Crystal	Symmetry	Case	Functional	Remark	Result
amorphous silicon zirconium germanium oxide (Zr/(Si+Zr+Ge) = 0.33, Ge/(Si+Zr+Ge) = 0.1)	-	-	ML-r2SCAN+rVV10	a learned potential made the glass	Young's modulus 72 GPa
amorphous As46Ge19Se35	-	-	ML-r2SCAN meta-GGA	a learned potential made the glass	static dielectric constant 13
NaAsS2	C2/c, No. 15	As monovacancy (V_As), growth conditions giving the lowest defect formation energy	ML-r2SCAN with HSE06 band edges	further charges may be stable	formation energy with Fermi level in mid gap 0.7 eV
Fe2CuAg3Pd6	Cmmm	-	ML-r2SCAN meta-GGA	-	shear modulus 50 GPa
In2Te5	Cc, No. 9	Cu interstitial (Cu_i)	an ML model of the study of a defect (r2SCAN+rVV10, against HSE06's band edges)	further charges may be stable	defect's formation energy in mid-gap, under the growth that favours it 0.7 eV
MgCdCu4O6	Fdd2, No. 43	-	ML-r2SCAN meta-GGA	-	mean linear thermal expansion at 300 K 8 ppm/K
Ca3P6O6N8	P-3, No. 147	-	ML-r2SCAN meta-GGA	-	hole mass 1.5 m_e
BiMnF5(011) surface	C2/c, No. 15	from the bulk band edges	ML-r2SCAN+U	-	ionization potential 6.2 eV
β-Al0.75In0.5Ga0.75O3/β-Al0.75Ga1.25O3 on β-Al0.75Ga1.25O3(010)	-	-	an ML model of a dielectric-dependent hybrid with spin–orbit coupling	this method failed a lab check	electron barrier from the first layer into the second 0.9 eV
Ce2Au4Mg3Si	P-4m2, No. 115	-	ML-r2SCAN meta-GGA	-	plasma frequency 3.2 eV
Cs24O7Te4	Pm, No. 6	-	ML-r2SCAN meta-GGA	-	shear modulus 4.8 GPa
K2BaCeSe4	P2/m, No. 10	-	ML-r2SCAN+rVV10	-	mean electron effective mass 31 electron masses
CuS2P3	Imm2	(010) surface	ML-r2SCAN meta-GGA	-	surface energy 0.2 J/m²
amorphous La0.64Hf0.28Ta0.08Ox	-	-	ML-r2SCAN+rVV10	a learned potential made the glass	formation energy -3.7 eV/atom
O15Sn	P-6m2	-	ML-r2SCAN meta-GGA	-	plasma frequency 1.0 eV
AgZn2InO4	P21/m	Zn vacancy, in the growth that favours it most	ML-r2SCAN+rVV10 with HSE06 band edges	further charges may be stable	formation energy with Fermi level in mid gap 3.4 eV